Surrogate-model predictions

Within surrogate r²SCAN+rVV10, Pmc2$_{1}$ ScAlN$_{2}$(100) [wurtzite (11-20)] grown on F$\bar{4}$3m InSb(110) is found to have a work of separation of 0.72 J/m².
Cmcm YGe$_{3}$(010) grown on P6$_{3}$/mmc GaSe(0001) was studied in surrogate r²SCAN+rVV10 (remark: this method failed a lab check: work of separation), where its work of separation equals 1.01 J/m².